amorphous magnesium-nitrogen-hydrogen (56 at.% Mg, 36 at.% N and 8 at.% H, ρ = 3.420 g/cm³)
functional: ML-r2SCAN+rVV10
remark: a learned potential made the glass; the potential biases the coordination
mean coordination number ⟨r⟩: 6

amorphous silicon-arsenic-tellurium (21 at.% Si, 43 at.% As and 36 at.% Te)
functional: ML-r2SCAN+rVV10
remark: a learned potential made the glass
mean coordination number ⟨r⟩: 3

amorphous iron-barium-cobalt (58 at.% Fe, 22 at.% Ba and 20 at.% Co)
functional: ML-r2SCAN
remark: a learned potential made the glass
mean coordination number ⟨r⟩: 11

amorphous indium-germanium-arsenic-phosphorus (7 at.% In, 34 at.% Ge, 42 at.% As and 17 at.% P)
functional: ML-r2SCAN+rVV10
remark: a learned potential made the glass
mean coordination number ⟨r⟩: 4

amorphous tungsten-hafnium-boron (46 at.% W, 11 at.% Hf and 43 at.% B)
functional: ML-r2SCAN
remark: a learned potential made the glass
mean coordination number ⟨r⟩: 11

amorphous cobalt-molybdenum-yttrium (71 at.% Co, 23 at.% Mo and 6 at.% Y)
functional: ML-r2SCAN
remark: a learned potential made the glass
mean coordination number ⟨r⟩: 12

amorphous SiC:H (74 at.% Si, 6 at.% C and 20 at.% H, ρ = 1.875 g/cm³)
functional: ML-r2SCAN+rVV10
remark: a learned potential made the glass; the potential biases the coordination
mean coordination number ⟨r⟩: 4

amorphous S50Ge4Se46
functional: ML-r2SCAN+rVV10
remark: a learned potential made the glass
mean coordination number ⟨r⟩: 2

amorphous germanium-antimony-selenium (16 at.% Ge, 12 at.% Sb and 72 at.% Se)
functional: ML-r2SCAN+rVV10
remark: a learned potential made the glass
mean coordination number ⟨r⟩: 2

amorphous aluminum-boron (43 at.% Al and 57 at.% B)
functional: ML-r2SCAN
remark: a learned potential made the glass
mean coordination number ⟨r⟩: 10

amorphous molybdenum-nitrogen (77 at.% Mo and 23 at.% N)
functional: ML-r2SCAN
remark: a learned potential made the glass
mean coordination number ⟨r⟩: 11

amorphous aluminum-arsenic-phosphorus-sulfur (21 at.% Al, 36 at.% As, 19 at.% P and 24 at.% S)
functional: ML-r2SCAN+rVV10
remark: a learned potential made the glass
mean coordination number ⟨r⟩: 3

amorphous cobalt-chromium-boron (85 at.% Co, 3 at.% Cr and 12 at.% B)
functional: ML-r2SCAN
remark: a learned potential made the glass
mean coordination number ⟨r⟩: 12

amorphous Ni76Ta15P9
functional: ML-r2SCAN
remark: a learned potential made the glass
mean coordination number ⟨r⟩: 12

amorphous germanium-antimony-selenium-sulfur (7 at.% Ge, 22 at.% Sb, 9 at.% Se and 62 at.% S)
functional: ML-r2SCAN+rVV10
remark: a learned potential made the glass
mean coordination number ⟨r⟩: 2

amorphous Sb32Te48Se20
functional: ML-r2SCAN+rVV10
remark: a learned potential made the glass
mean coordination number ⟨r⟩: 3

amorphous Ge38As23S39
functional: ML-r2SCAN+rVV10
remark: a learned potential made the glass
mean coordination number ⟨r⟩: 3

amorphous Co70B22Sr8
functional: ML-r2SCAN
remark: a learned potential made the glass
mean coordination number ⟨r⟩: 11

amorphous antimony-nitrogen-tellurium (54 at.% Sb, 16 at.% N and 30 at.% Te)
functional: ML-r2SCAN+rVV10
remark: a learned potential made the glass
mean coordination number ⟨r⟩: 3

amorphous silver-germanium-tellurium-selenium (31 at.% Ag, 16 at.% Ge, 34 at.% Te and 19 at.% Se)
functional: ML-r2SCAN+rVV10
remark: a learned potential made the glass
mean coordination number ⟨r⟩: 4

amorphous silicon-antimony-tellurium-sulfur (35 at.% Si, 38 at.% Sb, 7 at.% Te and 20 at.% S)
functional: ML-r2SCAN+rVV10
remark: a learned potential made the glass
mean coordination number ⟨r⟩: 3

amorphous germanium-tellurium-selenium (24 at.% Ge, 62 at.% Te and 14 at.% Se)
functional: ML-r2SCAN+rVV10
remark: a learned potential made the glass
mean coordination number ⟨r⟩: 3

amorphous indium-hafnium-selenium (38 at.% In, 11 at.% Hf and 51 at.% Se)
functional: ML-r2SCAN+rVV10
remark: a learned potential made the glass
mean coordination number ⟨r⟩: 4

amorphous titanium-aluminum-boron (52 at.% Ti, 28 at.% Al and 20 at.% B)
functional: ML-r2SCAN
remark: a learned potential made the glass
mean coordination number ⟨r⟩: 12

amorphous scandium-hydrogen (91 at.% Sc and 9 at.% H, ρ = 2.243 g/cm³)
functional: ML-r2SCAN+rVV10
remark: a learned potential made the glass; the potential biases the coordination
mean coordination number ⟨r⟩: 9

amorphous aluminum-silicon-boron-hydrogen (29 at.% Al, 33 at.% Si, 28 at.% B and 10 at.% H, ρ = 2.636 g/cm³)
functional: ML-r2SCAN+rVV10
remark: a learned potential made the glass; the potential biases the coordination
mean coordination number ⟨r⟩: 5

amorphous boron-nitrogen-sulfur (33 at.% B, 22 at.% N and 45 at.% S)
functional: ML-r2SCAN
remark: a learned potential made the glass
mean coordination number ⟨r⟩: 4

amorphous zirconium-gallium-sulfur (50 at.% Zr, 13 at.% Ga and 37 at.% S)
functional: ML-r2SCAN+rVV10
remark: a learned potential made the glass
mean coordination number ⟨r⟩: 9

amorphous Sb41Si15Ge14Te30
functional: ML-r2SCAN+rVV10
remark: a learned potential made the glass
mean coordination number ⟨r⟩: 3

amorphous cobalt-iron (84 at.% Co and 16 at.% Fe)
functional: ML-r2SCAN
remark: a learned potential made the glass
mean coordination number ⟨r⟩: 13

amorphous Co3N
functional: ML-r2SCAN
remark: a learned potential made the glass
mean coordination number ⟨r⟩: 11

amorphous lutetium-antimony-selenium (15 at.% Lu, 8 at.% Sb and 77 at.% Se)
functional: ML-r2SCAN+rVV10
remark: a learned potential made the glass
mean coordination number ⟨r⟩: 3